# Properties predicted by machine learning for known or invented materials (not first-principles results)

Q: What does ML-r2SCAN give for Hf3Nb4SnIr6Ru3 (space group C2, monoclinic)?
A: The shear modulus μ is 96 GPa.

Q: What does ML-r2SCAN give for Cr2Sn2O7 (space group Cm, monoclinic) (remark: without LO-TO splitting)?
A: The highest-frequency Γ mode without LO–TO splitting is 761 cm-1.

Task: estimate the ML-r2SCAN with HSE06 band edges result for the point defect Li_{Sr} in Ba3SrO4 (space group Cmmm, orthorhombic) (Δμ at the growth limit of lowest defect ΔHf) (remark: further charges may be stable).
Answer: formation energy with the Fermi level at midgap 0.42 eV

Task: estimate the ML-r2SCAN result for Ta3V6CuRh (space group P6_3/mmc, hexagonal).
Answer: plasma energy 2.64 eV